ML estimates for possibly hypothetical materials (not calculations)

## SrInAg8 (R-3)
ML-r2SCAN meta-GGA results
estimated band gap: 0.00 eV